{"compound": "Cs4SeTe", "space_group": "P4/mmm", "method": "ML-r2SCAN+SOC", "spin-splitting coefficient αVB [eV Å]": 0.0000}
{"compound": "Nb3SiIBr3Cl3", "space_group": "P3m1", "method": "ML-r2SCAN+SOC", "spin-splitting coefficient αVB [eV Å]": 0.1244}
{"compound": "C13H10BrP3OS", "space_group": "P-1", "method": "ML-r2SCAN+SOC", "spin-splitting coefficient αVB [eV Å]": 0.0000}
{"compound": "scandium oxyfluoride", "space_group": "P2_1/c", "method": "ML-r2SCAN+SOC", "spin-splitting coefficient αVB [eV Å]": 0.0000}